Surrogate-model predictions

According to estimated r2SCAN+rVV10, W(100) [Pm-3n]/trigonal Cs2PtC2(11-20) (remark: this method failed a lab check: work of separation) has a separation work of 1.74 J m⁻².
At the estimated r2SCAN+rVV10 level, orthorhombic Ni2Si(100)/orthorhombic MgTe2O5(010) (remark: this method failed a lab check: work of separation) shows a separation work of 1.18 J m⁻².
According to estimated r2SCAN+rVV10, trigonal Hf2N2S(0001)/rhombohedral GeSb2Te4(0001) has a separation work of 0.35 J m⁻².
According to estimated r2SCAN+rVV10, cubic MgAu(111)/tetragonal Ba2CaWO6(101) (remark: this method failed a lab check: work of separation) has a separation work of 1.69 J m⁻².
According to estimated r2SCAN+rVV10, tetragonal MoO2(101)/cubic Mo(110) has a separation work of 3.42 J m⁻².
According to estimated r2SCAN+rVV10, hexagonal Nb2AlC(10-10)/cubic DyH2(111) has a separation work of 1.68 J m⁻².
According to estimated r2SCAN+rVV10, cubic V(100)/monoclinic Ni3Sn4(100) has a separation work of 3.79 J m⁻².
At the estimated r2SCAN+rVV10 level, P63/mmc Er(10-10) on Pm-3m LaMg(110) shows a separation work of 1.8 J m⁻².
At the estimated r2SCAN+rVV10 level, Mo(110) on Si-ended RuSi(111) (caesium chloride structure) (remark: this method has passed no lab check, and failed one on pairs that react) shows an ideal work of separation (W_sep) of 4.26 J m⁻².
According to estimated r2SCAN+rVV10, cubic V3Si(100)/orthorhombic CrSBr(001) (remark: this method failed a lab check: work of separation) has a separation work of 0.69 J m⁻².
According to estimated r2SCAN+rVV10, P63/mcm Nb5N6(10-12) on P63/mmc Ti3Al(0001) has a separation work of 4.03 J m⁻².
According to estimated r2SCAN+rVV10, Pm-3m TiRe(111) on P63/mmc Zn(0001) has a separation work of 3.42 J m⁻².